According to ML-r2SCAN with HSE06's shift, amorphous La0.59W0.41O2.115 (remark: a learned potential made the glass; this method failed a lab check) has a predicted band gap energy by the Tauc method of 4.48 eV.